Rough figures, taken from calculations and perturbed at random

approximate HSE06 gives the 1NN complex of one C atom in place of a host O atom with a single Mg atom replacing Hf in HfZrO4 (space group Pc) (an ordered alloy) a complex binding energy, C_O(0) + Mg_Hf(-2) → C_O–Mg_Hf(-2) of 0.18 eV.
approximate HSE06 predicts that a complex of scandium replacing a hafnium atom and an extra, interstitial lithium atom in monoclinic HfO2 (space group P21/c) (remark: the host may rearrange around Sc_Hf(+1)) has a binding energy for E_F pinned at the host's own trapped hole's level of 0.12 eV.
approximate HSE06 predicts that C substituting for Si next to S replacing an O atom in α-quartz SiO2 (remark: C_Si–S_O can rearrange into a lower defect) has a binding energy, neutral complex from neutral partners of 0.57 eV.
approximate HSE06 predicts that a nearest-neighbor pair of a Ti_Si substitution and N in place of one C atom in 4H-SiC has a binding energy (positive if they attract) (N_C(+1) + Ti_Si(0) → N_C–Ti_Si(+1)) of 0.54 eV.